Estimated by a model fitted to DFT

compound & system & functional & E$_{b}$ (energy cost of separating the pair) for ($\mathrm{K_{i}}$-$\mathrm{Li_{i}}$) (q = 0) from $\mathrm{K_{i}}$ (q = +1) + $\mathrm{Li_{i}}$ (q = -1) [eV] \\
\hline
m-zirconium(IV) oxide & potassium–lithium defect pair ($\mathrm{K_{i}}$–$\mathrm{Li_{i}}$) & surrogate HSE06 & 0.56 \\